These calculated values have been blurred a little, so none is exact.

The entry for C on N's site next to a vacancy of N in wurtzite GaN (P63mc) records the approximate HSE06 hybrid DFT Eb (EF = Ev + Eg/2, isolated defects minus complex) as 0.71 eV.
Question: For the complex formed by antisite Si on the N sublattice and an O-on-N substitution in β-Si3N4 (remark: the host may rearrange around O_N(-1)), what is the Eb ((O_N-Si_N) (q = -2) from O_N (q = -1) + Si_N (q = -1), isolated defects minus complex) in approximate r2SCAN meta-GGA? Answer: 0.31 eV.
We report the approximate r2SCAN meta-GGA Eb ((Al_Si-Cl_C) (q = -1) from Al_Si (q = -1) + Cl_C (q = 0), isolated defects minus complex) for the complex formed by a Cl-on-C substitution and an Al-on-Si substitution in 4H-SiC as about 1.0 eV.
Checked the approximate HSE06 hybrid DFT Eb (EF = Ev + Eg/2, isolated defects minus complex) for the complex formed by a H interstitial defect and a Ti-on-Si substitution in beta-Si3N4 (P6_3/m, #176) and got about 0.02 eV.
Within approximate r2SCAN meta-GGA, the Eb ((V_Mo-V_Mo) (q = -2) from V_Mo (q = -1) + V_Mo (q = -1), isolated defects minus complex) for the complex formed by a Mo vacancy and a Mo vacancy in molybdenite (MoS2) (P6_3/mmc, #194) (remark: v_Mo–v_Mo can rearrange into a lower defect) comes to about 2.5 eV.
With exchange and correlation described by approximate r2SCAN meta-GGA, the Eb ((In_Si-C_i) (q = -1) from In_Si (q = -1) + C_i (q = 0), isolated defects minus complex) for the complex formed by a C interstitial defect and substitutional In in diamond cubic Si (Fd-3m, #227) is about 1.28 eV.
If you need the Eb ((Al_B-Si_B) (q = +1) from Al_B (q = 0) + Si_B (q = +1), isolated defects minus complex) for the complex formed by a Si-on-B substitution and an Al-on-B substitution in h-BN, approximate PBE0 gives about 0.0 eV.
The Eb ((Cl_O-Cu_Zn) (q = +1) from Cl_O (q = +1) + Cu_Zn (q = 0), isolated defects minus complex) for the complex formed by a Cu-on-Zn substitution and a Cl-on-O substitution in wurtzite ZnO (P6_3mc, #186), according to approximate HSE06 hybrid DFT, is 0.4 eV.
